Within ML-DFT (r2SCAN), TlCu3Ti2S5 [Cmcm, #63] (temperature: 300) is found to have a κ_L (avg., isotopically pure, 300 K, r2SCAN-BTE) of 1.18 W m-1 K-1.